Predictions of a model fitted to DFT for known or invented materials (not calculations)

[ML-r2SCAN with HSE06 band edges] NbIr₃/6H-SiC(0001) Schottky contact (remark: this method failed a lab check): electron barrier height = 1.68 eV
[ML-r²SCAN] RuIr₂Cr₁₀C₈ [R3m, rhombohedral]: intrinsic resistivity at 300 K = 50 μΩ-cm
[ML-r²SCAN] (010)-oriented CsNaCl₂O₈ surface [P2₁/m, monoclinic]: IP = 7.97 eV
[ML-HSE] SrN3Sb2 [P-1]: predicted band gap = 1.10 eV
[ML-HSE] Al₂Cu₂Te₃S [C2, monoclinic], N_Te (remark: further charges may be stable): E(0/1-) - E_VBM = 0.04 eV
[ML-r²SCAN] BeMg₂YP₃ [P6₃/mmc, hexagonal], evaluated at temperature T = 300 K: lattice thermal conductivity κ_pure of isotopically pure material = 10.0 W m-1 K-1
[ML-HSE] Pb₁₂Li₄SiO₁₆ [I4̄3m, cubic], Si_Li (remark: further charges may be stable): E(0/1-) - E_VBM = 2.63 eV
[ML-r2SCAN+U] Cr₅Ca₅O₁₄ [C2/m, monoclinic], neutral V_O, in the oxygen-rich limit: ΔEf = 2.69 eV
[ML-r2SCAN+rVV10 with HSE06 band edges] Fm-3m Au(100) on C2/c LaNbO4(010), fit 2 (remark: this method failed a lab check): electron barrier height = 1.73 eV
[ML-r²SCAN] (001)-oriented Ti₁₀Y₄N₁₅ surface [P4/n, tetragonal]: surface energy per unit area = 1.33 J/m2
[ML-r2SCAN+U] Na2NHSO3 [Pccn], (110) surface: IP = 5.87 eV
[ML-r²SCAN] ScYMg₄C₄ [R3m, rhombohedral]: predicted band gap = 0.00 eV